This document contains no calculations or measurements, only machine-learned estimates of what each named method would give. Some random noise has been added.

For the Au interstitial next to a single O interstitial in germanium, the association energy (energy released on pairing, with all species neutral) expected from estimated HSE06 is 0.8 eV.
The table lists the estimated HSE06 interstitial binding energy (relative to the existing neutral cluster and a distant neutral interstitial, positive if bound) for an interstitial H atom trapped by a cluster of three Sb substituted next to a vacancy in Si as 3.0 eV.
This section concerns Si with the Li interstitial sitting right next to Zn at an interstitial site (remark: all defects neutral), whose binding energy in estimated HSE06 is about 0.8 eV.
In estimated HSE06, the association energy (energy released on pairing, with all species neutral) associated with interstitial Co with an extra N atom between lattice sites as its nearest neighbour in SiGe is about 1.53 eV.
For interstitial Ag paired with F occupying one Ge site at nearest-neighbour distance in Ge (remark: all defects neutral), the estimated HSE06 pairwise binding energy is 2.7 eV.
